Estimated by a model fitted to DFT

h-BN [P63/mmc], P on B's site next to Sc on B's site / ML-predicted DFT-HSE06 (remark: shallow levels aren't counted) / (-/2-) CTL above the VBM: 5.16 eV
tetragonal hafnium orthosilicate [No. 141], Sr–vacancy complex (SrSi–VSi) / ML-DFT-HSE06 (remark: shallow levels aren't counted) / (-/2-) CTL above the VBM: 2.6 eV
diamond cubic elemental silicon [No. 227], Se–Mn complex (Se_{Si}–Mn_{i}) / ML-predicted DFT-HSE06 (remark: shallow levels aren't counted) / (+/0) CTL above the VBM: 1.05 eV
3C-carborundum [No. 216], pair made of a vanadium-on-Si substitution and Co in an interstitial position / ML-estimated DFT-HSE06 (remark: shallow levels aren't counted) / (2+/+) CTL above the VBM: 0.67 eV
cubic aluminium arsenide, Ga–Hf complex (GaAl–HfAl) / estimated DFT-HSE06 (remark: shallow levels aren't counted) / (+/0) CTL above the VBM: 1.96 eV
zinc-blende GaAs [F-43m], vacancy of Ga next to interstitial Fe / estimated DFT-HSE06 (remark: shallow levels aren't counted) / (-/2-) CTL above the VBM: 0.6 eV
wurtzite gallium(III) nitride, Ag–H complex (Ag_{Ga}–H_{i}) / ML-DFT-HSE06 (remark: shallow levels aren't counted) / (+/0) CTL above the VBM: 0.28 eV
tetragonal rutile SnO2, vacant Sn site complexed with a Re-for-Sn substitution / ML-DFT-HSE06 (remark: shallow levels aren't counted) / (0/-) CTL above the VBM: 1.74 eV
cubic diamond (carbon), pair made of substitutional Si and vanadium in an interstitial position / ML-DFT-HSE06 (remark: shallow levels aren't counted) / (2+/+) CTL above the VBM: 1.81 eV
rutile GeO2 [P42/mnm], Si on Ge's site next to Zn on Ge's site / ML-predicted DFT-HSE06 (remark: shallow levels aren't counted) / (+/0) CTL above the VBM: 0.23 eV
alpha-quartz silicon dioxide [No. 154], F–N complex (F_{O}–N_{i}) / surrogate DFT-HSE06 (remark: shallow levels aren't counted) / (2+/+) CTL above the VBM: 0.58 eV
polar orthorhombic hafnium dioxide [No. 29], S–Sr complex (SO–SrHf) / estimated DFT-HSE06 (remark: shallow levels aren't counted) / (0/2-) CTL above the VBM: 2.52 eV